ML-r²SCAN predicts that DyCoBi (P-62m) has a reflectance (dip in reflectance) of 46 %. ML-r²SCAN+rVV10 shifted to the HSE06 gap predicts that Rb4Mg3SnCl12 (Im-3m) has a Abbe number of 28.